Predictions of a model fitted to DFT (not simulated directly)

Fe (100) contact to ML BiOBr
functional: ML-r2SCAN+rVV10 with HSE06 band edges
remark: this method failed a lab check
electron barrier: -0.70 eV

KF (100) covered by ZnO (10-10)
functional: ML-r2SCAN+rVV10
remark: this method failed a lab check
work of separation: 0.73 J/m²

tin (space group I41/amd, No. 141), niobium dissolved at low concentration
functional: ML-r2SCAN meta-GGA
heat of solution from its element: 1.62 eV

Pm-3m RbCaF3(110) on I41/a BaAu2O4(100)
functional: ML-r2SCAN+rVV10 with HSE06 band edges
valence offset (film less substrate): -3.24 eV

Ba3CrPPd3S8O2 (space group P-1, No. 2), at T = 300 K
functional: ML-r2SCAN+rVV10
isotopically pure lattice thermal conductivity: 1.35 W/(m K)

RhIr3Zr4 (space group Pm, No. 6)
functional: ML-r2SCAN meta-GGA
shear modulus: 47.6 GPa

Al3Cu2Ta (space group P-3m1, No. 164)
functional: ML-r2SCAN meta-GGA
bulk modulus: 150 GPa

Bi3In electrode on ZrO2
functional: ML-r2SCAN meta-GGA
remark: a learned potential made the glass
unrelaxed work of separation: 0.33 J/m²

NiRh2 (space group Pnma, No. 62)
functional: ML-r2SCAN meta-GGA
resistivity at 300 K: 15.5 μΩ cm

In2Mg3Se6(11-23) surface (space group R3, No. 146)
functional: ML-r2SCAN+rVV10
surface energy: 0.61 J/m2

V5O8(110) surface (space group F-43m, No. 216)
functional: an ML model of the study of adsorption in HSE06+D4 (starting from r2SCAN's structures)
adsorption energy of F by HSE06+D4: -1.55 eV

SnCdCu2Te3Se (space group Cm, No. 8), at T = 300 K
functional: ML-r2SCAN+rVV10
isotopically pure lattice thermal conductivity: 4.5 W/(m K)

AuNb5Ge3(11-20) surface (space group P63/mcm, No. 193)
functional: ML-r2SCAN meta-GGA
work function: 4.35 eV

ZnInRhO4 (space group Cc), temperature: 300
functional: ML-r2SCAN meta-GGA
mean lattice thermal conductivity with one isotope of each element at 300 K by the Boltzmann equation in r2SCAN: 20.4 W/(m K)

Ru3La5(102) surface (space group P-1, No. 2)
functional: ML-r2SCAN meta-GGA
surface energy: 0.75 J/m2

amorphous gallium-arsenic-sulfur (14 at.% Ga, 31 at.% As and 55 at.% S)
functional: ML-HSE06 hybrid DFT
remark: a learned potential made the glass
predicted gap without tail states: 2.33 eV